ML-r²SCAN+rVV10 predicts that F4̄3m InP(100) on a F4̄3m ZnS(110) substrate (remark: this method failed a lab check) has a work of separation of 0.69 J/m².
ML-r²SCAN+rVV10 predicts that Pnma SnS(100) on Fm-3m HfO2(110) (remark: this method failed a lab check) has a work of separation of 0.79 J/m².
ML-r²SCAN+rVV10 predicts that Fm3̄m CaS(100) on an I4̄2m Zr₃GeO₈(001) substrate (remark: this method failed a lab check) has a work of separation of 0.89 J/m².
ML-r²SCAN+rVV10 gives Pm3̄m TiRu(110) on a F4̄3m SiC(110) substrate (remark: this method failed a lab check) a work of separation of 4.44 J/m².